At the ML-r2SCAN+rVV10 level, the PbAs2Se4 homobilayer (remark: this method failed a lab check) shows a work of separation W_sep of 0.323 J m-2.
According to ML-r2SCAN+rVV10, a (100)-oriented surface of orthorhombic Bi2FeSr5 in #62 has a surface energy γ of 0.60 J m-2.
According to ML-r²SCAN, cubic iron(II) disulfide in #205 has an E_form of -0.56 eV per atom.
According to ML-r2SCAN+rVV10, monoclinic WErO4I in #12 has an E_form of -2.68 eV per atom.
At the ML-r2SCAN+rVV10 level, rhombohedral Cu6NaKS4 in #166 shows a predicted Eg of 1.30 eV.
According to ML-r2SCAN+rVV10, orthorhombic Bi4Zn3Ba2 in #64 has a plasma energy ħω_p of 3.05 eV.
According to ML-r²SCAN, Cd7NiTe8O32 in P63 has a static relative permittivity of 11.4.
At the ML-HSE06 on a learned potential's paths level, vacancy-mediated potassium self-diffusion in hexagonal LuK3Si2O7 in #194 (ion charge: 3, path: the easiest) shows a diffusion energy barrier of 0.68 eV.
At the ML-r2SCAN and r2SCAN+rVV10 level, orthorhombic BeLuLi2Rb3S5 in #63 shows an optical permittivity ε_opt of 3.93.
At the ML-r2SCAN+rVV10 with HSE06 band edges level, Mo(110) on Li2CO3(001) (zabuyelite structure) shows an n-type Schottky barrier height of 3.33 eV.
According to ML-r²SCAN, orthorhombic CuPd5Y2 in #55 has a bulk modulus B0 of 134 GPa.
At the ML-r2SCAN+rVV10 level, amorphous B44Te37Al19 oxynitride with 44% N (remark: a learned potential made the glass) shows a density of 3.86 g/cm^3.
According to ML-r2SCAN with HSE06's shift, glassy As45S30Ge25 (remark: a learned potential made the glass; this method failed a lab check) has a predicted Tauc bandgap Eg of 1.08 eV.
According to ML-HSE06+SOC, the AlAsSb (Sb fraction 0.5)/AlGaSb (Al fraction 0.5625) heterojunction, pseudomorphic on InP(001) (remark: this method failed a lab check) has a valence-band offset (AlAs0.5Sb0.5 minus Al0.5625Ga0.4375Sb) of -0.71 eV.
According to ML-r²SCAN, CaYAg4Au8 in C2 has a modulus of rigidity (G) of 24.4 GPa.
At the ML-r2SCANh level, Hf2SnPdSe2O12 in P21212 shows a static relative permittivity of 11.3.
According to ML-r2SCAN+rVV10, glassy SnO2-ZrO2-In2O3 (26.2 mol% ZrO2 and 9.3 mol% In2O3, balance SnO2) (remark: a learned potential made the glass) has a ΔEf of -2.22 eV per atom.
According to ML-r²SCAN, a (001)-oriented surface of tetragonal Mo3ZrN in #123 has a workfunction of 2.79 eV.
At the ML model of the study of adsorption in HSE06+D4 (starting from r2SCAN's structures) level, a (110)-oriented surface of cubic BeAu in #221 shows a CO adsorption energy (HSE06+D4) of -0.97 eV.
According to ML-r2SCAN with hybrid band edges, amorphous GaSmO3 on InAs (remark: a learned potential made the glass; this method failed a lab check; 4f levels left out) has a conduction-band offset ΔEc (GaSmO3 relative to InAs) of 2.50 eV.
At the ML-r2SCAN+rVV10 level, CaScSb in P21/m shows a predicted Eg of 0.00 eV.
At the ML-r2SCAN+rVV10 level, the MnC4N2H8O4 homobilayer (remark: this method failed a lab check) shows a work of separation W_sep of 0.411 J m-2.
At the ML-r²SCAN level, Bi4SnSi5O18 in Pm shows a predicted Eg of 4.02 eV.
At the ML-r2SCAN+rVV10 level, monoclinic Cu2PbCs2Cl6 in #12 shows an effective mass of holes of 5.6 m_e.